Ca$_2$Au$_3$Sb [Fmmm] by ML-r²SCAN → predicted VBM–CBM gap 0.0 eV
Ta$_4$C$_2$N [R$\bar{3}$m] by ML-r²SCAN → Drude plasma frequency calculated with r2SCAN 4.6 eV
HfTiSiO$_6$ [P$\bar{3}$1m] by ML-GGA-PBEsol → bulk modulus B 244 GPa
Ta5SrZn4 [P4/mmm] by ML-r²SCAN → predicted VBM–CBM gap 0.0 eV
Si$_2$Tb$_2$O$_7$/InAs heterojunction by ML-r²SCAN with hybrid band edges (remark: a learned potential made the glass; this method failed a lab check; 4f levels left out) → electron injection barrier 4.1 eV
amorphous Ta89Mo9P2 oxide by ML-r²SCAN (remark: a learned potential made the glass) → ε$_s$ 19
NbP(001) [I4$_1$md]/BaSb$_2$O$_6$(11$\bar{2}$0) [P$\bar{3}$1m] by ML-r²SCAN+rVV10 with HSE06 band edges (remark: this method failed a lab check) → φ$_{Bn}$ 0.6 eV
PbCuScS$_3$ [Cmcm], copper on the lead site, in the growth that favours it most by ML-r²SCAN with HSE06 band edges (remark: further charges may be stable) → E$_{form}$ (E$_F$ at midgap) 0.2 eV
film of TiN(100) [Fm$\bar{3}$m] on RuIn$_3$(001) [P4$_2$/mnm] by ML-r²SCAN+rVV10 (remark: this method failed a lab check) → ideal work of separation 1.1 J m⁻²
ZrSnF$_6$ [P2/c] by ML-r²SCAN → electron effective mass m* 1.9 m₀
amorphous Si$_{20.6}$Sr$_{12}$Al$_{2.6}$Ta$_{2.2}$O$_{62.6}$ by ML-r²SCAN (remark: a learned potential made the glass) → ΔE$_f$ -3.1 eV/atom
ScAlO$_3$ [Pnma], chromium on the scandium site by ML-r²SCAN with HSE06 band edges (remark: further charges may be stable) → (0/-) defect level above the top of the valence band 4.5 eV
Ru with Hf in solid solution (900 K) by ML-r²SCAN → ΔG$_{seg}$ at grain boundaries -0.5 eV
Ga(001) [Cmce]/CTe(11$\bar{2}$0) [R3m] by ML-r²SCAN+rVV10 with HSE06 band edges (remark: this method failed a lab check) → φ$_{Bn}$ 1.0 eV
film of La$_2$Zr$_2$O$_7$(110) [Fd$\bar{3}$m] on ZnGa$_2$O$_4$(110) [Fd$\bar{3}$m] by ML-r²SCAN+rVV10 (remark: this method failed a lab check) → ideal work of separation 1.4 J m⁻²
Cu2In2Te3S [C2], Sn on In's site by ML-HSE (remark: further charges may be stable) → (+/0) defect level above the top of the valence band 0.8 eV
amorphous Sn64Zn15Si10In11 oxide by ML-r²SCAN (remark: a learned potential made the glass) → ε$_s$ 14
Hf5VN5 [C2/m], (010) surface by an ML model of the study of adsorption in HSE06+D4 (starting from r²SCAN+rVV10's structures) → adsorption energy of carbon from HSE06 with the D4 dispersion correction 0.1 eV
V7Os14Pd4Pb3 [C2/m] by ML-r²SCAN → modulus of rigidity 77 GPa
KZn2ScO4 [I-42m], Li on Zn's site by ML-HSE (remark: further charges may be stable) → (0/-) defect level above the top of the valence band 0.7 eV
Rb$_2$Ag$_2$ZrSe$_2$S$_2$ [Cmcm] by ML-r²SCAN+rVV10 → predicted VBM–CBM gap 2.1 eV
Rb$_3$ReO$_5$ [P3$_1$21] by ML-r²SCAN (remark: without LO-TO splitting) → ω$_{max}$(Γ) 888 1/cm
CaV$_4$O$_{10}$ [P$\bar{1}$] by ML-r²SCAN+U (remark: without LO-TO splitting) → ω$_{max}$(Γ) 952 1/cm
single-layer ZrS$_3$ on a PdBi$_2$ electrode by ML-r²SCAN+rVV10 → energy per unit area to separate the interface into unrelaxed slabs 0.4 J m⁻²